According to ML-r²SCAN+rVV10 with HSE06 band edges, a film of I$\bar{4}$2d MgGeAs$_2$ (001) on P4$_2$/mnm GeO$_2$ (100), fit 2 has a VBM of MgGeAs$_2$ relative to GeO$_2$ of 3.17 eV.